| compound | symmetry | system | functional | remark | result |
|---|---|---|---|---|---|
| amorphous Si73Ca27 oxynitride with 44% N | - | - | ML-r2SCAN+rVV10 | a learned potential made the glass | E-modulus 117 GPa |
| YNi on AlGaN2(10-10) | - | - | ML-r2SCAN | - | interfacial energy -0.36 J m-2 |
| copper niobium sulfide | P4̄3m | substitutional vanadium impurity at the niobium site, optimal growth conditions for forming the defect | ML-r2SCAN with HSE06 band edges | further charges may be stable | formation energy with the Fermi level at midgap -0.13 eV |
| C₁₂H₁₃N₃O₂Mo | P1̄ | - | ML-r2SCAN+rVV10 | - | electron effective mass 8.3 m_e |